Compound, Symmetry, Case, Functional, Remark, Result
antiferroelectric PbZrO3(001)/t-ZrO2(001) interface, -, -, ML-r2SCAN+rVV10, this method failed a lab check, work of separation 1.6 J/m²
K9Hg5TlTe5, "I-4, No. 82", -, ML-r2SCAN+rVV10, -, bulk modulus 18 GPa
In9Ir2Pt4, "P63/mmc, No. 194", (10-10) face, ML-r²SCAN, -, work function 4.2 eV
tetragonal Sn(110)/orthorhombic AlGaN2(100) [wurtzite (11-20)] interface, -, -, ML-r2SCAN+rVV10, this method failed a lab check, work of separation 1.3 J/m²
LiNi4, I4/m, -, ML-r²SCAN, -, bulk modulus 155 GPa
Ba22MgCu7Sn21, "C2/m, No. 12", -, ML-r²SCAN, -, plasma frequency 1.2 eV
interface of InxAl1−xAs (x = 0.25) with AlAs1−xPx (x = 0.25) (substrate: GaAs(110)), -, -, ML-HSE06+SOC, this method failed a lab check, electron barrier from the first layer into the second -0.1 eV
SrLiRhF6, "P312, No. 149", -, ML-HSE, -, electronic permittivity 2.2
Rb2CaPbSb2, "Ibam, No. 72", -, ML-r2SCAN+rVV10, -, mean electron mass 0.8 electron masses
MnZn3Te4, "I-42m, No. 121", -, "an ML model of a calculation of effective masses (r2SCAN on HSE06's structure, without spin-orbit coupling)", -, mean hole mass 0.7 mₑ
TiZn3 on top of Ge(111), -, -, ML-r2SCAN with HSE06 band edges, this method failed a lab check, electron barrier 0.5 eV
La4Sn3O12, "P-1, No. 2", -, ML-HSE, -, electronic permittivity 4.0